Estimated by a model fitted to DFT

Calculations on a defect pair of an interstitial Co atom and substitutional vanadium on the Si site in 4H-SiC (#186) with ML-predicted hybrid DFT (HSE06) (remark: shallow levels aren't counted) yield a (-1/0) defect level below the bottom of the conduction band of 0.29 eV.